Estimates from a network trained on simulations for real and hypothetical materials (not calculations)

[ML-r2SCAN] ordered Hf0.5Zr0.5Si2 (Pmmm): universal anisotropy index = 0.44
[ML-r2SCAN] Sr-Li-Al compound SrLiAl3 (I-4m2): universal anisotropy index = 0.231
[ML-r2SCAN] UTe15O48 (R-3): universal anisotropy index = 0.61
[ML-r2SCAN+rVV10] strontium tin phosphide (Sr3Sn2P4) (C2/c): universal anisotropy index = 0.45
[ML-r2SCAN] KNaSnF6 (Pna21): universal anisotropy index = 0.38
[ML-r2SCAN] strontium rhodium germanide (SrRhGe2) (Cmcm): universal anisotropy index = 0.66
[ML-r2SCAN] Au6Co21Ga2SiV2 (Fm-3m): universal anisotropy index = 1.53
[ML-r2SCAN+U] calcium manganese ruthenium oxide (Ca4MnRuO8) (Cmmm): universal anisotropy index = 0.45